Approximate values: calculated results with some random noise added.

In the case of gallium diffusing interstitially in aluminum nitride (q=+1), the migration barrier within the (0 0 1) plane from approximate HSE06 is about 0.18 eV.
Here the segregation energy per point defect for the carbon-decorated Σ5(210) grain boundary of copper (solute in interstice 3, 2-fold supercell) is given by approximate r2SCAN (VASP, on a learned potential's structure, cutoff ev: 450, mesh ang: 32) as -1.2 eV.
Applied to Li as an interstitial at the interface of Si0.75Ge0.25 on Si(110) (1.19×10¹⁴ per cm²) (remark: the alloy is an ordered stand-in), approximate HSE06 gives the energy change on moving the impurity from bulk silicon to the interface as -0.1 eV.
With exchange and correlation described by approximate r2SCAN, the migration barrier ΔE_m in all three dimensions (upper limit) for gallium diffusing interstitially in rutile germania (q=+3) is about 2.83 eV.
Approximate HSE06 | Li_i at the Ge/Si(111) heterointerface (2D concentration of 1.95×10¹⁴ atoms per cm²) | energy change on moving the impurity from bulk silicon to the interface | about 0.08 eV
Based on approximate r2SCAN, the impurity-vacancy binding energy (positive for attraction) for migration of the Cr_Nb–V_Nb pair in niobium metal is estimated at 0.20 eV.
In the approximate r2SCAN description of bromine diffusing interstitially in ordered ferroelectric Hf0.5Zr0.5O2 (q=+1), the migration barrier ΔE_m in all three dimensions (upper limit) is 2.9 eV.
The approximate HSE06 prediction for the pair binding energy (Fermi energy at the valence band edge, positive means attraction) of a substitutional carbon impurity adjacent to a substitutional aluminum impurity in silicon is 0.65 eV.
At the approximate r2SCAN+rVV10 with HSE06 band edges level, the barrier height for holes going from WSi2N4 to YOI for a vertical YOI/WSi2N4 heterostructure of monolayers (remark: this method failed a lab check: barrier for holes) is about 0.99 eV.
Within the approximate HSE06 approximation, the pair binding energy (neutral defects, positive means attraction) for an indium-site vacancy adjacent to nitrogen replacing phosphorus in indium(III) phosphide (remark: N_P–v_In(0) can rearrange into a lower defect; the host may rearrange around N_P–v_In(0); N_P–v_In can rearrange into a lower defect; v_In(0) can rearrange into a lower defect; the host may rearrange around v_In(0); v_In can rearrange into a lower defect) takes the value 0.1 eV.
